Crystal & Symmetry & Method & Interband contribution to ε_2 at 1.5 eV \\
\hline
Zr6SbIr & I4/mmm, No. 139 & ML-r²SCAN & 31.0 \\
ZrAl6WAu16 & P1 & ML-r²SCAN & 34.4 \\
Sr3In9Ga2 & Imm2, No. 44 & ML-r²SCAN & 29.9 \\
Ba7Zn7HgBi8As8 & Imm2, No. 44 & ML-r2SCAN+rVV10 & 11.7 \\
AgAu4Sn & P-6c2 & ML-r²SCAN & 22.7 \\
Au2SbTe & R3m, No. 160 & ML-r2SCAN+rVV10 & 32.2 \\
SrCoC & P4/mmm, No. 123 & ML-r²SCAN & 13.3 \\
Y3Zn2Ga9 & Immm, No. 71 & ML-r²SCAN & 36.6 \\
YReAgB2 & I-4m2 & ML-r²SCAN & 18.7 \\
CoAuZn6 & P4/mmm, No. 123 & ML-r²SCAN & 32.5 \\
Ca4Ga6SnPdAu16 & P4/mmm, No. 123 & ML-r²SCAN & 22.2 \\
KTeSe2 & I4/mmm, No. 139 & ML-r²SCAN & 1.76 \\